crystal & symmetry & system & functional & remark & result \\
\hline
cubic calcium oxide (100) on a cubic silicon(100) substrate, fit 3 & - & - & ML-r²SCAN+rVV10 & this method failed a lab check & work per unit area to separate the interface into two free surfaces 1.0 J m-2 \\
Ga$_2$GeSe & I$\bar{4}$2d & substitutional carbon impurity at the selenium site (C$_{\mathrm{Se}}$) & ML-hybrid DFT (HSE06) & further charges may be stable & (−1/0) defect level above the top of the valence band 0.1 eV \\
Cr$_6$FeNiO$_{13}$ & C2/c & - & ML-r²SCAN+U & - & estimated E$_g$ 0.1 eV \\
Zn$_5$OTe$_4$ & I4/m & temperature: 300 & ML-r²SCAN+rVV10 & - & mean κ$_{lat}$ at 300 K with no phonon–isotope scattering (r2SCAN phonon BTE) 1.2 W/m-K \\